According to ML-r²SCAN, AlMo₃Ir₃Rh₂ (Pmm2, no. 25) has an enthalpy of formation of -0.4 eV/atom.
According to ML-r²SCAN, CrP₂ (C2/m, no. 12) has an electron-phonon resistivity at 300 K of 44 micro-ohm cm.
According to ML-r2SCAN+rVV10, the (110) Au₂SnOS₂ surface (Cmc2₁, no. 36) has an IP of 6.1 eV.
According to ML-r²SCAN, crystalline Ta₃AlN₄ on amorphous HfSiO₄, with 7 O/nm² at the interface (remark: a learned potential made the glass; this method failed a lab check) has an effective work function (EWF) of 4.9 eV.
According to ML-r²SCAN, Sr₃Ca₇Ta₂W₄Au₄ (C2/m, no. 12) has a Drude plasma energy ħΩ_p of 2.1 eV.
At the ML-r²SCAN level, LaYTi₂S₆ (P2₁/m, no. 11) shows an electron effective mass of 1.7 m_0.
At the ML-r²SCAN level, amorphous Al77Ta12Ti6Si5 oxide (remark: a learned potential made the glass) shows a formation energy per atom of -3.1 eV/atom.
At the ML-HSE06 with spin-orbit coupling level, Sc₂Bi₄O₈Te (P4/mmm, no. 123) shows an estimated band gap of 0.5 eV.
According to ML-r2SCAN+rVV10 with HSE06 band edges, orthorhombic CaSnO₃(001)/tetragonal SnO₂(100), coincidence cell 3 has an E_v(CaSnO₃) - E_v(SnO₂) of -0.4 eV.
According to ML-r2SCAN with HSE06 band edges, P incorporated on the C sublattice in LiB₁₃C₂ (Imma, no. 74) (optimal growth conditions for forming the defect) (remark: further charges may be stable) has a formation energy for E_F in the middle of the band gap of 3.8 eV.
According to ML-r²SCAN, the (100) Zn₆Ga₂Se₉ surface (P4̄n2, no. 118) has an IP of 6.0 eV.
According to ML-r²SCAN, CaReO₄F (C2/m, no. 12) has an electron effective mass of 4 m_0.